Wherever a method is named below, the value is a machine-learned estimate of what it would give, not a calculation or measurement. Some random noise has been added.

For the vacancy-dopant cluster binding energy (amount by which the neutral cluster lies below all its isolated neutral parts) for the Se2BiV complex in Si (Fd-3m), the ML-HSE06 value is 7.4 eV.
Within the ML-HSE06 approximation, the binding energy (energy released when two neutral defects form a neutral pair) for vanadium substituting for Zn next to the vanadium interstitial in ZnS (F-43m) takes the value 2.66 eV.
For reference, the ML-HSE06 interstitial trapping energy for silicon containing an interstitial Ta atom attached to a vacant site bordered by one Zn in substitutional positions (remark: all defects neutral) is 3.2 eV.
Note that the ML-r2SCAN segregation energy (final minus initial energy as the dopant leaves the semiconductor interior for the best interface site) for LuSi on SiGe(001) with the Pd_i defect at the interface (remark: an idealized interface) is -1.84 eV.
Entry for the Ni2Si/SiGe(001) heterointerface hosting C occupying one Si site (remark: an idealized interface): ML-r2SCAN segregation energy (final minus initial energy as the dopant leaves the semiconductor interior for the best interface site) = -0.8 eV.
The relaxed film-substrate work of separation for Cd(0001) on Ti2N(110) (anti-rutile structure) with 1.43 ML of Cl where the two meet (remark: this method has passed no lab check, and failed one on pairs that react), according to ML-r2SCAN+rVV10, is 0.74 J/m2.
Using ML-HSE06, we find that the pair stabilization energy (energy saved by combining two neutral defects into a neutral complex) for Cd on the Ge sublattice directly beside Nb occupying one Ge site in SiGe, ordered as zinc blende (the real alloy is random) is about 1.7 eV.
The work of separation obtained with ML-r2SCAN+rVV10 for NiAl(110) in contact with baddeleyite-type HfO2(111) across an interface containing C at an areal density of 13.7 nm^-2 (remark: this method failed a lab check: a work of adhesion's change between two substrates) is 0.47 J/m2.
Modelling the 1NN complex of a single Ag interstitial with the Al_i defect in germanium with ML-HSE06, one finds that the neutral-pair binding energy is about 0.76 eV.
Q: What is the ML-r2SCAN+rVV10 work of separation after relaxation for BaO-ended BaZrO3(001) (cubic perovskite structure) coated with Cu(111), with 11.4 atoms/nm² of Cl at the boundary (remark: this method failed a lab check: a work of adhesion's change between two substrates)? A: about 0.7 J/m².
Estimated binding energy (energy released when two neutral defects form a neutral pair) for the V_Si defect as a nearest neighbour of Zr on the Si sublattice in orthorhombic Si2N2O (ML-HSE06): 3.29 eV.
We report the ML-r2SCAN relaxed film-substrate work of separation for the Sb(0001)/Ta-ended ε-Fe2N-type Ta2N(0001) interface after the addition of an amount of B equivalent to 0.89 ML (remark: not checked against measurements) as 1.7 J/m².
In this work, the relaxed work of separation for In(101) on VC(110) (rock salt structure) with a sheet density of 2.8e14 B atoms per cm² between them (remark: this method has passed no lab check, and failed one on pairs that react) at the ML-r2SCAN+rVV10 level is 1.5 J/m2.
The ML-r2SCAN+rVV10 data give the work of separation for the Sn(100)/fluorite-type CoSi2(110) interface with 10.0 atoms of O per square nanometre (remark: this method has passed no lab check, and failed one on pairs that react) as 0.65 J/m².
